Estimated by a model fitted to DFT

A Ta_{Hf}-Cu_{i} pair in m-HfO2 was studied in ML-predicted DFT-HSE06, where its binding energy of the complex (positive if bound) for (Ta_{Hf}–Cu_{i})^{+1} from Ta_{Hf}^{0} + Cu_{i}^{+1} equals 0.34 eV.

Within estimated DFT-HSE06, Fe on La's site next to interstitial Be in rhombohedral LaAlO3 [R-3c] is found to have a binding energy of the complex (positive if bound) for (Fe_{La}–Be_{i})^{+3} from Fe_{La}^{+1} + Be_{i}^{+2} of 0.59 eV.

Within ML-estimated DFT-HSE06, a Bi_{C}-Ge_{Si} pair in 4H-SiC [P63mc, hexagonal] is found to have a binding energy of the complex (positive if bound) for (Bi_{C}–Ge_{Si})^{+1} from Bi_{C}^{+1} + Ge_{Si}^{0} of -0.07 eV.

A Cr_{i}-Li_{i} pair in diamond cubic Si was studied in surrogate DFT-HSE06, where its binding energy of the complex (positive if bound) for neutral defects equals 0.34 eV.

A La_{B}-Na_{B} pair in cubic BN [F-43m, cubic] was studied in ML-estimated DFT-HSE06, where its binding energy of the complex (positive if bound) for (La_{B}–Na_{B})^{-2} from La_{B}^{0} + Na_{B}^{-2} equals 0.64 eV.

A Li_{Ga}-Re_{Ga} pair in zinc-blende GaAs was studied in surrogate DFT-HSE06, where its binding energy of the complex (positive if bound) for (Li_{Ga}–Re_{Ga})^{0} from Li_{Ga}^{-2} + Re_{Ga}^{+2} equals 1.15 eV.

A Zn_{In}-V_{In} pair in bixbyite In2O3 [Ia-3, cubic] was studied in surrogate DFT-HSE06, where its binding energy of the complex (positive if bound) for (Zn_{In}–V_{In})^{+1} from Zn_{In}^{0} + V_{In}^{+1} equals 1.48 eV.

Within ML-DFT-HSE06, a N_{S}-Se_{S} pair in 2H-WS2 [P63/mmc, hexagonal] is found to have a binding energy of the complex (positive if bound) for (N_{S}–Se_{S})^{0} from N_{S}^{0} + Se_{S}^{0} of -0.02 eV.

Within surrogate DFT-HSE06, a La_{W}-V_{W} pair in 2H-WSe2 (remark: shallow levels aren't counted) is found to have a (−2/−3) charge transition level above the VBM of 1.34 eV.

An Al_{Zr}-Ta_{Zr} pair in m-ZrO2 was studied in ML-DFT-HSE06 (remark: shallow levels aren't counted), where its (+1/0) charge transition level above the VBM equals 0.71 eV.

Within ML-estimated DFT-HSE06, Ge on C's site next to interstitial Co in C [Fd-3m] (remark: shallow levels aren't counted) is found to have a (+1/0) charge transition level above the VBM of 3.74 eV.

A Ga_{Ti}-I_{O} pair in rutile TiO2 was studied in ML-predicted DFT-HSE06 (remark: shallow levels aren't counted), where its (+4/+2) charge transition level above the VBM equals 0.46 eV.

A vacancy of Ce next to interstitial N in ceria (CeO2) [Fm-3m] was studied in ML-estimated DFT-HSE06 (remark: shallow levels aren't counted), where its (−1/−2) charge transition level above the VBM equals 2.2 eV.

Within ML-DFT-HSE06, a Sr_{In}-V_{In} pair in cubic InP [F-43m, cubic] is found to have a binding energy of the complex (positive if bound) for neutral defects of 1.38 eV.

Within ML-estimated DFT-HSE06, interstitial C next to interstitial C in α-quartz SiO2 [P3221] (remark: shallow levels aren't counted) is found to have a (−1/−2) charge transition level above the VBM of 6.7 eV.

Zinc-vacancy-assisted migration of zinc-site potassium in wurtzite ZnO [P63mc, hexagonal] (3- charge state) was studied in ML-DFT-r2SCAN, where its migration barrier equals 1.47 eV.